Properties predicted by machine learning for materials that may not exist (not simulated directly):

[ML-DFT-r2SCAN] C10H18N4O2 [P21212]: static ε_r = 3.7
[ML-DFT-r2SCAN] YSc2Pt [Cmcm, no. 63]: bulk modulus B = 73 GPa
[ML-DFT-r2SCAN] crystalline SiRe on amorphous ZrO2 (remark: a learned potential made the glass; this method failed a lab check): effective gate work function φ_m,eff = 4.0 eV
[ML-DFT-r2SCAN] ZrO2 with a largely disordered Pb3Sc metal gate, with 4.5 O/nm² at the interface (remark: a learned potential made the glass; this method failed a lab check): effective gate work function φ_m,eff = 4.0 eV
[ML-DFT-r2SCAN] sodium stannate [Cmcm, no. 63], neutral v_O, O-rich conditions: E_form = 3.6 eV
[ML-RPBE] MgIn39Bi39O [Pm], (001) surface: DFT (RPBE) adsorption energy for H* = -0.3 eV
[ML-DFT-r2SCAN] Pr2NiGa2 [C2/m, no. 12]: Drude plasma frequency = 2.6 eV
[ML-HSE06+SOC] InAs/In0.3125Al0.6875P heterojunction, coherently strained to (001)-oriented In0.5Al0.5As (remark: this method failed a lab check): CBO (second layer − the first layer) = 0.7 eV
[ML-RPBE] Y3B(0 1 1) surface [Pnma, no. 62]: ΔE_ads(CH3) at the RPBE level = -0.2 eV
[ML-DFT-r2SCAN] W [Im-3m], dilute Cu solute: solution energy E_sol (elemental solute reference) = 1.6 eV
[ML-r2SCAN with HSE06's shift] a-Ta28.3Si3.1Zr2.7O32.9N32.9 (remark: a learned potential made the glass; this method failed a lab check): predicted optical band gap E_g from the Tauc plot = 3.2 eV
[ML-DFT-r2SCAN] LaY2As3(0 1 3) surface [Immm, no. 71]: electron work function = 3.7 eV
[ML-DFT-r2SCAN] Hf5Sn2 [R-3m, no. 166]: rigidity modulus = 37 GPa
[ML-r2SCAN+rVV10] Fe(110)/C-ended ζ-Fe2N-structured W2C(110) interface (remark: this method failed a lab check): W_sep = 3.9 J/m²
[an ML model of the study of a defect (r2SCAN, against HSE06's band edges)] Na2InAlTe4 [I-4, no. 82], H_i (remark: further charges may be stable): defect formation energy at mid-gap under the most favorable growth conditions = 1.7 eV
[ML-r2SCAN+rVV10] a-In22.1Si9.6W3.9O64.3 (remark: a learned potential made the glass): formation energy E_f = -2.2 eV/atom